Estimated by a model fitted to DFT

[ML-predicted HSE06] anatase TiO2, B_Ti-Ti_O pair (remark: shallow levels aren't counted): +3/+1 thermodynamic level below the CBM = 0.46 eV
[surrogate HSE06] wurtzite BeO (space group P63mc), complex of substitutional F on the O site and C on the O sublattice at nearest-neighbour separation (remark: shallow levels aren't counted): ε(+5/+4) measured down from the conduction band edge = 9.22 eV
[estimated HSE06] β-Ga2O3, Al_Ga substitution next to a W_Ga substitution (remark: shallow levels aren't counted): ε(+2/+1) measured down from the conduction band edge = 1.78 eV
[ML-predicted HSE06] hexagonal La2O3, carbon replacing an oxygen atom next to the lanthanum vacancy (remark: shallow levels aren't counted): +3/+1 transition level relative to the CBM (downward) = 2.38 eV
[surrogate HSE06] germanium, nearest-neighbour pair of one F atom in an interstitial position and B occupying one Ge site (remark: shallow levels aren't counted): depth of the 0/-2 level below the CBM = 0.17 eV
[estimated HSE06] zinc-blende GaAs, Ga in place of one As atom paired with La substituting for Ga (remark: shallow levels aren't counted): E_C − ε(+1/0) = 1.13 eV
[estimated HSE06] polar orthorhombic HfO2, first-neighbour pair formed by the Fe interstitial and the Sc-on-Hf substitution (remark: shallow levels aren't counted): energy of the +1/0 transition below the conduction band bottom = 3.17 eV
[estimated HSE06] wurtzite AlN (space group P63mc), tin substituting for aluminum paired with strontium at an aluminum site (remark: shallow levels aren't counted): +1/0 thermodynamic level below the CBM = 4.75 eV
[ML-HSE06 hybrid DFT] zircon-type hafnium orthosilicate, interstitial H next to interstitial vanadium (remark: shallow levels aren't counted): transition level below conduction band (+3/+2) = 4.28 eV
[ML-HSE06] 2H-WS2 (space group P63/mmc), C_S substitutional defect as a nearest neighbour of C substituting for S (remark: shallow levels aren't counted): -1/-2 thermodynamic level below the CBM = 0.26 eV
[ML-estimated HSE06] diamond, N substituting for C directly beside one K atom in an interstitial position (remark: shallow levels aren't counted): depth of the +2/+1 level below the CBM = 3.77 eV
[ML-predicted HSE06] wurtzite GaN, complex of Ta on the Ga site and a vacancy on the Ga site (remark: shallow levels aren't counted): +2/+1 level below the conduction band minimum = 2.86 eV
[ML-HSE06] 4H-SiC (space group P63mc), Cd_C substitution paired with a chlorine atom occupying a carbon site (remark: shallow levels aren't counted): ε(+3/+2) measured down from the conduction band edge = 2.77 eV
[ML-estimated HSE06] alpha-quartz SiO2 (space group P3221), 1NN complex of the C_i defect with a single N atom replacing O (remark: shallow levels aren't counted): depth of the -1/-3 level below the CBM = 0.79 eV